Machine-learning estimates, not calculations

ML-HSE06 gives interstitial Cr next to interstitial Cu in 4H-SiC in P63mc (remark: shallow levels aren't counted) an ε(2+/1+) − Ev of 1.62 eV.
surrogate HSE06 predicts that Si on the O site paired with Se on the O site (SiO–SeO) in monoclinic HfO2 in #14 has a pair binding energy (energy cost of separating the pair) for (Se(O)–Si(O))^{••••} from Se(O)^{×} + Si(O)^{••••} of 1.51 eV.